Approximate values from a learned model for possibly hypothetical materials (not first-principles results).

ML-r2SCAN+rVV10 with HSE06 band edges predicts that the arsenene monolayer/nickel(100) interface (remark: this method failed a lab check) has a ΦBn of 0.9 eV.

ML-r2SCAN+rVV10 with HSE06 band edges gives the WSi2N4 monolayer/nickel(111) interface (remark: this method failed a lab check) a ΦBn of 0.8 eV.

ML-r2SCAN+rVV10 with HSE06 band edges gives the zirconium trisulfide monolayer/hafnium(0001) interface (remark: this method failed a lab check) a ΦBn of 0.0 eV.

ML-r2SCAN+rVV10 with HSE06 band edges predicts that the WSSe monolayer (Se side down)/rhodium(100) interface (remark: this method failed a lab check) has a ΦBn of 1.1 eV.

ML-r2SCAN+rVV10 with HSE06 band edges gives the tungsten disulfide monolayer/thallium(0001) interface (remark: this method failed a lab check) a ΦBn of 0.3 eV.

ML-r2SCAN+rVV10 with HSE06 band edges predicts that monolayer InSe on Mo(111) (remark: this method failed a lab check) has a ΦBn of 1.0 eV.

ML-r2SCAN+rVV10 with HSE06 band edges gives the gallium(II) sulfide monolayer/platinum(111) interface (remark: this method failed a lab check) a ΦBn of 1.1 eV.

ML-r2SCAN+rVV10 with HSE06 band edges predicts that the titanium trisulfide monolayer/AuIn2(111) interface (remark: this method failed a lab check) has a ΦBn of 0.2 eV.

ML-r2SCAN+rVV10 with HSE06 band edges predicts that the antimonene monolayer/palladium(110) interface (remark: this method failed a lab check) has a ΦBn of 1.0 eV.

ML-r2SCAN+rVV10 with HSE06 band edges gives the WSi2N4 monolayer/iron(110) interface (remark: this method failed a lab check) a ΦBn of 0.9 eV.

ML-r2SCAN+rVV10 with HSE06 band edges predicts that the bismuth oxybromide monolayer/gold(110) interface (remark: this method failed a lab check) has a ΦBn of -0.3 eV.

ML-r2SCAN+rVV10 with HSE06 band edges predicts that monolayer GeSe on TaC(100) (remark: this method failed a lab check) has a ΦBn of 0.4 eV.

ML-r2SCAN+rVV10 with HSE06 band edges gives monolayer PbI2 on Ru(11-20) (remark: this method failed a lab check) a ΦBn of 0.7 eV.

ML-r2SCAN+rVV10 with HSE06 band edges predicts that the platinum ditelluride monolayer/tin(100) interface (remark: this method failed a lab check) has a ΦBn of 0.7 eV.

ML-r2SCAN+rVV10 with HSE06 band edges gives monolayer Bi2Se3 on Sn(101) (remark: this method failed a lab check) a ΦBn of -0.8 eV.

ML-r2SCAN+rVV10 with HSE06 band edges predicts that monolayer GaSe on Re(0001) (remark: this method failed a lab check) has a ΦBn of 0.7 eV.

ML-r2SCAN+rVV10 with HSE06 band edges predicts that the arsenene monolayer/palladium(110) interface (remark: this method failed a lab check) has a ΦBn of 1.0 eV.

ML-r2SCAN+rVV10 with HSE06 band edges gives the bismuth selenide monolayer/osmium(0001) interface (remark: this method failed a lab check) a ΦBn of -0.7 eV.

ML-r2SCAN+rVV10 with HSE06 band edges predicts that the gallium(II) sulfide monolayer/zirconium carbide (100) interface (remark: this method failed a lab check) has a ΦBn of 0.4 eV.

ML-r2SCAN+rVV10 with HSE06 band edges gives monolayer BiOCl on PtTe (remark: this method failed a lab check) a ΦBn of 0.1 eV.

ML-r2SCAN+rVV10 with HSE06 band edges predicts that the tin diselenide monolayer/aluminum(111) interface (remark: this method failed a lab check) has a ΦBn of 0.4 eV.

ML-r2SCAN+rVV10 with HSE06 band edges gives monolayer BiOI on Sn(101) (remark: this method failed a lab check) a ΦBn of -0.4 eV.

ML-r2SCAN+rVV10 with HSE06 band edges predicts that the hafnium disulfide monolayer/niobium(110) interface (remark: this method failed a lab check) has a ΦBn of 0.4 eV.

ML-r2SCAN+rVV10 with HSE06 band edges gives the molybdenum ditelluride monolayer/vanadium nitride (100) interface (remark: this method failed a lab check) a ΦBn of 0.3 eV.